Approximate values from a learned model for possibly hypothetical materials (not simulated directly).

We ran ML-r2SCAN on BaMnSc2S5 [Pmc2_1, #26] and found that its electron effective mass m* is 0.9 m_e. We ran ML-r2SCAN on KLuW2S8 [P-3m1, #164] and found that its electron effective mass m* is 1.2 m_e. When LiAl(NH2)4 [C2221] is calculated with ML-r2SCAN, the electron effective mass m* is 0.5 m_e. When CaCe3Ag3S3N4 [P4/nmm, #129] is calculated with ML-r2SCAN, the electron effective mass m* is 13 m_e. When K3V5O14 [P31m, #157] is calculated with ML-r2SCAN, the electron effective mass m* is 2.5 m_e. When CsKZnSn [P2_1/m, #11] is calculated with ML-r2SCAN, the electron effective mass m* is 0.8 m_e. We ran ML-r2SCAN on Ba3WO6 [Fm-3m, #225] and found that its electron effective mass m* is 0.8 m_e. We ran ML-r2SCAN+rVV10 on Y2TeSe5 [Cm, #8] and found that its electron effective mass m* is 0.28 m_e. We ran ML-r2SCAN on Sm8Si4O14Te5Se [I4_1/amd, #141] and found that its electron effective mass m* is 2.1 m_e. We ran ML-r2SCAN+rVV10 on C4H4N8 [Cm] and found that its electron effective mass m* is 4 m_e. We ran ML-r2SCAN+U on Li4CrTaO6 [C2] and found that its electron effective mass m* is 2.7 m_e. When SrLaMn4CoO14 [Cm, #8] is calculated with ML-r2SCAN+U, the electron effective mass m* is 17 m_e. We ran ML-r2SCAN+U on K2BaMnV2O8 [P-3m1, #164] and found that its electron effective mass m* is 4 m_e. We ran ML-r2SCAN+U on CaFe5O9 [P21/c] and found that its electron effective mass m* is 3 m_e. We ran ML-r2SCAN+U+rVV10 on KCrCoBrCl5 [P2_1, #4] and found that its electron effective mass m* is 16 m_e. When FrCdAsBr6 [P312, #149] is calculated with ML-r2SCAN+rVV10, the electron effective mass m* is 1.4 m_e. When K2Ag4Te3 [C2/m, #12] is calculated with ML-r2SCAN+rVV10, the electron effective mass m* is 0.19 m_e. When Y2Co2Se5 [C2/c, #15] is calculated with ML-r2SCAN+rVV10, the electron effective mass m* is 2.3 m_e. We ran ML-HSE06 with spin-orbit coupling where it matters, over all directions on BaSiO2(OH)2 [Fdd2, #43] and found that its electron effective mass m* is 0.5 m_e. When BeAl2Si3O10 [Cc] is calculated with ML-r2SCAN, the electron effective mass m* is 0.5 m_e. When (CF4)(NOF3) [R3m, #160] is calculated with ML-r2SCAN+rVV10, the electron effective mass m* is 2.0 m_e. We ran ML-r2SCAN on Yb2CdS4 [Fd-3m] and found that its electron effective mass m* is 7 m_e. We ran ML-r2SCAN+U on NaLiCoO3 [C2/c] and found that its electron effective mass m* is 3 m_e. We ran ML-r2SCAN on KBaPaO4 [I4mm] and found that its electron effective mass m* is 19 m_e. We ran ML-r2SCAN+U on Mn3Sn(SbO4)6 [P1] and found that its electron effective mass m* is 12 m_e. We ran ML-r2SCAN on ScIn4N5 [Cm, #8] and found that its electron effective mass m* is 0.14 m_e. We ran ML-r2SCAN+U on Li3TlZn3FeF12 [C2/c, #15] and found that its electron effective mass m* is 0.7 m_e. When KGaTi3O8 [P2/m] is calculated with ML-r2SCAN, the electron effective mass m* is 3 m_e. When Nb3SBr6Cl [P3m1, #156] is calculated with ML-r2SCAN+rVV10, the electron effective mass m* is 3 m_e. We ran ML-r2SCAN+rVV10 on C25H35SO4 [P1, #1] and found that its electron effective mass m* is 14 m_e. We ran ML-r2SCAN+rVV10 on GeSbSe [P222_1, #17] and found that its electron effective mass m* is 0.4 m_e. We ran ML-r2SCAN+rVV10 on C12H16Cl2O2 [P-1, #2] and found that its electron effective mass m* is 5 m_e.